Estimates, from a fitted model

Columns: ML-estimated elastic constant C11 [GPa]; ML-estimated bulk modulus [gigapascals]
Eu7Mo3 | 47.3 28.1
Ni0.08Pt0.92 | 347 283
Hf0.5Zr0.5C0.982 | 476 230
Fe2.63Mn0.2O4 | 291 194
Im-3m Lu0.8Yb0.2 | 47.7 32.0
Cs3MnMoO8 | 46.3 27.9
ClISr | 50 30.7
Al2Os0.96Ru0.04 | 349 201
Cl5MnTl3 | 34.0 22.1
AgAu0.92Pd0.08 | 171 139
Im-3m Mo3Sb6.1Te0.9 | 182 112
Mn0.5Fe0.5 | 192 136